Approximate values from a learned model for possibly hypothetical materials (not simulated directly):

Calculations on the (102) surface of TiWSe (space group P4/nmm) with ML-RPBE yield an E$_{ads}$(H) from RPBE of -0.54 eV. With ML-DFT-r2SCAN, we obtain for GdP$_4$In (110) (space group F$\bar{4}$3m) an oxygen adsorption energy calculated with the r²SCAN functional of -0.86 eV. With ML-RPBE, we obtain for the (102) surface of SrBePF (space group P4/nmm) an E$_{ads}$(O) from RPBE of 0.24 eV. With ML-BEEF-vdW, on RPBE's structures, we obtain for AgZn$_4$Ga (20$\bar{1}$) (space group C2/m) a H adsorption energy (BEEF-vdW) of 0.40 eV. Calculations on YAg$_2$BiSe$_4$ (11$\bar{2}$) (space group C2/c) with ML-RPBE yield an E$_{ads}$(H) from RPBE of 0.92 eV. Calculations on SmAgGe (11$\bar{2}$1) (space group P$\bar{6}$2m) with ML-RPBE yield an E$_{ads}$(H) from RPBE of -0.59 eV. Calculations on the (130) surface of Y4PC2 (space group Cmcm) with ML-RPBE yield an E$_{ads}$(H) from RPBE of -1.15 eV. Calculations on Cr$_3$N (11$\bar{2}$2) (space group P6$_3$22) with ML-RPBE yield an E$_{ads}$(N) from RPBE of -1.89 eV.